Surrogate-model predictions

With ML-predicted r²SCAN+rVV10, we obtain for the Si(110) [Fd-3m]/Cu3VS4(110) [P-43m] interface an interface separation energy of 1.3 J/m².
With ML-predicted r²SCAN+rVV10, we obtain for Pm-3m ZrRh3(100) on Pnma YScO3(001) (remark: this method failed a lab check: work of separation) an interface separation energy of 2 J/m².
With ML-predicted r²SCAN+rVV10, we obtain for I4/mmm Ca4Sb2O(001) on Pnnm CaBr2(010) an interface separation energy of 0.2 J/m².
With ML-predicted r²SCAN+rVV10, we obtain for I-4 ZnGa2Te4(100) on C2/m Ga2O3(100) an interface separation energy of 0.2 J/m².
Calculations on P42/mnm RuO2(101) on Fd-3m YRh2(111) with ML-predicted r²SCAN+rVV10 yield an interface separation energy of 4 J/m².
With ML-predicted r²SCAN+rVV10, we obtain for the CrSb(0001) [P6_3/mmc]/Rb2PtCl6(111) [Fm-3m] interface (remark: this method failed a lab check: work of separation) an interface separation energy of 1.3 J/m².
Calculations on the Mo(110) [Im-3m]/LiO(0001) [P6_3/mmc] interface with ML-predicted r²SCAN+rVV10 (remark: this method failed a lab check: work of separation) yield an interface separation energy of 0.8 J/m².
With ML-predicted r²SCAN+rVV10, we obtain for P63/mmc Sr(0001) on Fm-3m Cs2PbCl6(110) (remark: this method failed a lab check: work of separation) an interface separation energy of 2.8 J/m².
With ML-predicted r²SCAN+rVV10, we obtain for Pm-3m ScPt3(110) on Pnma SrIn2O4(001) (remark: this method failed a lab check: work of separation) an interface separation energy of 1.9 J/m².
Calculations on the TaN(10-10) [P-6m2]/NiSb(10-10) [P6_3/mmc] interface with ML-predicted r²SCAN+rVV10 yield an interface separation energy of 0.7 J/m².
With ML-predicted r²SCAN+rVV10, we obtain for the Pb2OClF(010) [Cmme]/SrHfO3(101) [Pnma] interface an interface separation energy of 0.5 J/m².
Calculations on Pm-3n V3Sb(110) on I41/a SrZnF4(101) with ML-predicted r²SCAN+rVV10 (remark: this method failed a lab check: work of separation) yield an interface separation energy of 2.5 J/m².
With ML-predicted r²SCAN+rVV10, we obtain for the V3Sb(100) [Pm-3n]/Ni2Ge(001) [Pnma] interface an interface separation energy of 4.2 J/m².
Calculations on the TaSe3(001) [P2_1/m]/AuZn(100) [Pm-3m] interface with ML-predicted r²SCAN+rVV10 yield an interface separation energy of 1.2 J/m².
Calculations on the MoSi2(101) [I4/mmm]/SrN6(011) [Fddd] interface with ML-predicted r²SCAN+rVV10 (remark: this method failed a lab check: work of separation) yield an interface separation energy of 0.6 J/m².
With ML-predicted r²SCAN+rVV10, we obtain for the Y5Ge3(10-10) [P6_3/mcm]/TbTe(100) [Fm-3m] interface an interface separation energy of 1.4 J/m².
With ML-predicted r²SCAN+rVV10, we obtain for the Ga(010)/molybdenum disilicide-type MoSi2(001) interface (remark: this method has passed no lab check, and failed one on pairs that react) a work of interfacial separation per unit area of 2.2 J/m².
Calculations on the Nb3B4(101) [Immm]/Zr2Si(101) [I4/mcm] interface with ML-predicted r²SCAN+rVV10 yield an interface separation energy of 3.7 J/m².
Calculations on the Ga2O3(100) [C2/m]/BeTe(110) [F-43m] interface with ML-predicted r²SCAN+rVV10 yield an interface separation energy of 0.3 J/m².
With ML-predicted r²SCAN+rVV10, we obtain for the Li2ZrF6(10-11) [P-31m]/MgBr2(0001) [P-3m1] interface an interface separation energy of 0.2 J/m².
Calculations on the Cu(111) [Fm-3m]/InSb(111)A [F-43m] interface with ML-predicted r²SCAN+rVV10 (remark: this method failed a lab check: work of separation) yield an interface separation energy of 1.6 J/m².
Calculations on P-3m1 TiS2(0001) on R-3m BaGeF6(11-20) with ML-predicted r²SCAN+rVV10 yield an interface separation energy of 0.2 J/m².
With ML-predicted r²SCAN+rVV10, we obtain for Ru(0001) on MoB2(10−14) (rhombohedral MoB2 structure) (remark: this method has passed no lab check, and failed one on pairs that react) a work of interfacial separation per unit area of 4.3 J/m².
Calculations on P63/mmc Ti(0001) on Im-3m Mo(110) with ML-predicted r²SCAN+rVV10 yield an interface separation energy of 5.5 J/m².
With ML-predicted r²SCAN+rVV10, we obtain for the PmPo(100) [Fm-3m]/Ga4GeO8(201) [C2/m] interface (remark: this method failed a lab check: work of separation) an interface separation energy of 1.4 J/m².
With ML-predicted r²SCAN+rVV10, we obtain for the CoPt(001) [P4/mmm]/ZnAl2Se4(001) [I-4] interface (remark: this method failed a lab check: work of separation) an interface separation energy of 1.8 J/m².
Calculations on P6422 TaSi2(10-10) on Cmcm Y3Ge4(001) with ML-predicted r²SCAN+rVV10 yield an interface separation energy of 2.6 J/m².
With ML-predicted r²SCAN+rVV10, we obtain for the Co(10-10) [P6_3/mmc]/GaS(0001) [P6_3/mmc] interface (remark: this method failed a lab check: work of separation) an interface separation energy of 0.7 J/m².
With ML-predicted r²SCAN+rVV10, we obtain for the Ba3V2O8(01-12) [R-3m]/CdTe(110) [F-43m] interface an interface separation energy of 0.4 J/m².
With ML-predicted r²SCAN+rVV10, we obtain for P4mm BaTiO3(210) on F-43m CdSe(110) an interface separation energy of 0.8 J/m².
Calculations on Fd-3m C(111) on I-42d CuGaS2(110) with ML-predicted r²SCAN+rVV10 yield an interface separation energy of 1.8 J/m².
Calculations on the Pt6Si5(001) [P2_1/m]/Ni3Sn4(20-1) [C2/m] interface with ML-predicted r²SCAN+rVV10 yield an interface separation energy of 2.5 J/m².